Calculated results with some random noise added

approximate r2SCAN gives Li migration by the interstitial mechanism in ZnTe (space group F-43m) (zinc-blende, charge +1) a migration energy (E_m) for three-dimensional transport of 0.29 eV.
approximate HSE06 predicts that diffusion of the Se_{P}-V_{P} complex in InP (q=0) has a migration energy (E_m) for three-dimensional transport of 2.18 eV.
approximate HSE06 gives Na migration by the vacancy mechanism in MgO (space group Fm-3m) (rock-salt, on Mg's site, paired with a vacancy of Mg, charge -3) (remark: The guest and the vacancy have formal charges of one sign, so they may repel, and be kept together only by the definition) a migration energy (E_m) for three-dimensional transport of 1.78 eV.
approximate HSE06 gives Bi migration by the vacancy mechanism in Si (space group Fd-3m) (diamond-cubic, on Si's site, paired with a vacancy of Si, charge +1) (remark: r2SCAN's barrier changed by -0.30 eV from the smaller supercell to the larger, so it may not be converged in the cell's size; In r2SCAN, at the lowest form, the triplet lies only +0.11 eV from the closed shell before it relaxes, and it has a path only in the smaller cell) a migration energy (E_m) for three-dimensional transport of 1.76 eV.
approximate HSE06 predicts that Sn migration by the vacancy mechanism in Ge (space group Fd-3m) (diamond-cubic, on Ge's site, paired with a vacancy of Ge, charge -1, unpaired electrons: 1) (remark: At the lowest form or the saddle a carrier is only weakly bound, and spreads over much of the supercell; The program warned of excitonic_instability at the lowest form or on the highest hop, so an electronic state may not be the lowest) has a migration energy (E_m) for three-dimensional transport of 0.92 eV.
approximate r2SCAN predicts that interstitial As diffusion in orthorhombic N₂OSi₂ (space group Cmc2₁, no. 36) (q=-1) has a migration barrier height along [0 0 1] of 1.05 eV.
approximate HSE06 predicts that interstitial Pd diffusion in GaP (q=0) has a migration energy (E_m) for three-dimensional transport of 0.59 eV.
approximate r2SCAN predicts that interstitial Mo diffusion in tetragonal OSn (space group P4/nmm, no. 129) (q=+2, unpaired electrons: 2) (remark: The search reached its limit of time before it had tried every likely hop, so a lower path is likelier than usual) has a barrier to migration along the (0 0 1) plane of 1.72 eV.
approximate HSE06 gives interstitial Al diffusion in GaN (q=+3) a barrier to migration along the (0 0 1) plane of 1.24 eV.
approximate r2SCAN predicts that Co migration by the vacancy mechanism in TaC (space group Fm-3m) (rock-salt, on Ta's site, paired with a vacancy of Ta) (remark: The search reached its limit of time before it had tried every likely hop, so a lower path is likelier than usual; The lowest form has the vacancy as far from the guest as the definition allows, so they may repel, and be kept together only by the definition) has a migration energy (E_m) for three-dimensional transport of 4.21 eV.
approximate r2SCAN gives N migration by the vacancy mechanism in La2O3 (space group P-3m1) (hexagonal, on O's site, paired with a vacancy of O, charge +1) a barrier to migration along the (0 0 1) plane of 1.33 eV.
approximate r2SCAN gives Pd migration by the interstitial mechanism in HfO2 (space group Pca21) (polar orthorhombic, charge 0) a migration barrier height along [0 0 1] of 0.69 eV.
approximate r2SCAN predicts that Cl migration by the interstitial mechanism in In2O3 (space group Ia-3) (bixbyite, charge -1) has a migration energy (E_m) for three-dimensional transport of 1.59 eV.
approximate HSE06 gives interstitial In diffusion in bulk 2H-MoS₂ (space group P6₃/mmc, no. 194) (q=+1) (remark: r2SCAN's barrier changed by -0.25 eV from the smaller supercell to the larger, so it may not be converged in the cell's size) a barrier to migration along the (0 0 1) plane of 1.13 eV.
approximate HSE06 predicts that interstitial P diffusion in β-Ga₂O₃ (space group C2/m, no. 12) (q=+3) has a migration barrier height along [0 1 0] of 2.6 eV.
approximate r2SCAN gives interstitial Cl diffusion in rhombohedral AlLaO₃ (space group R3̄c, no. 167) (q=-1) (remark: The lowest form's or the saddle's largest moves, in the smaller cell and then in HSE06, add up to over 0.8 Å, so HSE06's value is less sure) a migration energy (E_m) for three-dimensional transport of 1.34 eV.
approximate r2SCAN gives interstitial Ti diffusion in SeZn (q=+1, unpaired electrons: 3) (remark: The search reached its limit of time before it had tried every likely hop, so a lower path is likelier than usual; If the spin changes on the way, to 1 unpaired electrons, the barrier in r2SCAN could be as low as 1.28 eV) a migration energy (E_m) for three-dimensional transport of 1.25 eV.
approximate r2SCAN predicts that K migration by the interstitial mechanism in CaF2 (space group Fm-3m) (fluorite-type, charge +1) has a migration energy (E_m) for three-dimensional transport of 2.49 eV.
approximate r2SCAN gives interstitial S diffusion in α-quartz GeO₂ (space group P3₁21, no. 152) (q=+2) a migration energy (E_m) for three-dimensional transport of 1.31 eV.
approximate r2SCAN gives diffusion of the Si_{Pt}-V_{Pt} complex in Pt (remark: The final single points moved r2SCAN's barrier by -0.10 eV, so it depends on the k-points, or on which electronic state a run finds) a migration energy (E_m) for three-dimensional transport of 0.08 eV.
approximate r2SCAN gives interstitial B diffusion in hcp Co (space group P6₃/mmc, no. 194) a barrier to migration along the (0 0 1) plane of 1.04 eV.
approximate r2SCAN gives interstitial As diffusion in diamond-cubic C (space group Fd3̄m, no. 227) (q=-1) (remark: The program warned of excitonic_instability at the lowest form or on the highest hop, so an electronic state may not be the lowest; At the highest saddle the closed shell isn't the lowest electronic state; If the spin changes on the way, to 2 unpaired electrons, the barrier in r2SCAN could be as low as 7.31 eV; If the spin changes on the way, to 2 unpaired electrons, the barrier in HSE06 could be as low as 7.57 eV) a migration energy (E_m) for three-dimensional transport of 8.05 eV.
approximate r2SCAN predicts that C migration by the interstitial mechanism in Au (space group Fm-3m) (fcc) has a migration energy (E_m) for three-dimensional transport of 0.39 eV.
approximate r2SCAN predicts that interstitial F diffusion in C54 Si₂Ti (space group Fddd, no. 70) has a migration barrier height along [3 0 1̄] of 0.34 eV.
approximate r2SCAN gives Mn migration by the interstitial mechanism in BN (space group P63/mmc) (hexagonal, charge 0, unpaired electrons: 3) a barrier to migration along the (0 0 1) plane of 0.31 eV.
approximate r2SCAN predicts that Ga migration by the vacancy mechanism in SiC (space group P63mc) (4H, on Si's site, paired with a vacancy of Si, charge -1, unpaired electrons: 2) has a barrier to migration along the (0 0 1) plane of 4.27 eV.
approximate r2SCAN gives Hf migration by the interstitial mechanism in WS2 (space group P63/mmc) (bulk 2H, charge 0) (remark: In r2SCAN a form with the displaced host atom further from the guest, or the host further rearranged, lies up to 0.2 eV below the lowest compact form; If the spin changes on the way, to 2 unpaired electrons, the barrier in r2SCAN could be as low as 0.64 eV; If the spin changes on the way, to 2 unpaired electrons, the barrier in HSE06 could be as low as 0.69 eV) a barrier to migration along the (0 0 1) plane of 0.82 eV.
approximate r2SCAN predicts that interstitial Ag diffusion in GaSb (q=+1) has a migration energy (E_m) for three-dimensional transport of 0.34 eV.
approximate r2SCAN predicts that interstitial Mn diffusion in AlN (q=+2, unpaired electrons: 5) has a barrier to migration along the (0 0 1) plane of 1.04 eV.
approximate r2SCAN predicts that interstitial Be diffusion in corundum Al₂O₃ (space group R3̄c, no. 167) (q=+2) has a migration energy (E_m) for three-dimensional transport of 2.16 eV.
approximate r2SCAN predicts that diffusion of the S_{O}-V_{O} complex in OZn (q=0) (remark: In r2SCAN, at the highest saddle, a mostly filled level lies 0.18 eV above the host's conduction edge, so with that method's gap the defect may not hold this charge there) has a barrier to migration along the (0 0 1) plane of 2.72 eV.
approximate r2SCAN gives interstitial Cu diffusion in α-quartz O₂Si (space group P3₂21, no. 154) (q=+1) a migration barrier height along [0 0 1] of 0.88 eV.